Machine-learning estimates, not calculations

Crystal & Symmetry & Case & Theory & Result \\
\hline
α-Al2O3 & - & one N atom in an interstitial position next to Ca occupying one Al site & ML-estimated HSE06 & binding energy of the pair in charge state -2 -0.28 eV \\
zinc-blende GaAs & - & Al_Ga-Ni_Ga pair & ML-predicted HSE06 & binding energy at E_F = the conduction band's bottom -0.02 eV \\
C & Fd-3m & one N atom in an interstitial position immediately neighbouring S occupying one C site & ML-predicted HSE06 & E_B (neutral) 3.67 eV \\
tungstenite (WS2) & P63/mmc & C substituting for W as a nearest neighbour of substitutional P on the W site & estimated HSE06 & equilibrium binding energy at the conduction band's bottom -0.73 eV \\
diamond cubic Si & - & nearest-neighbor pair of I in place of one Si atom and B replacing a Si atom & ML-predicted HSE06 & binding energy for B_Si(-1) + I_Si(+3) → B_Si–I_Si(+2) 1.28 eV \\
rutile TiO2 & P42/mnm & V_Ti defect with Lu at a site normally held by Ti as its nearest neighbour & ML-HSE06 & reaction energy gain for Lu_Ti(-1) + v_Ti(-4) → Lu_Ti–v_Ti(-5) -0.14 eV \\
crystalline InGaZnO4, with Ga and Zn ordered in rows & - & nearest-neighbour pair of Ti at a site normally held by Ga and a single Ga vacancy & estimated HSE06 & binding energy associated with Ti_Ga(+1) + v_Ga(0) → Ti_Ga–v_Ga(+1) 0.5 eV \\
diamond-cubic Ge & Fd-3m & O on Ge's site next to interstitial O & surrogate HSE06 & binding energy when E_F lies at mid-gap 1.2 eV \\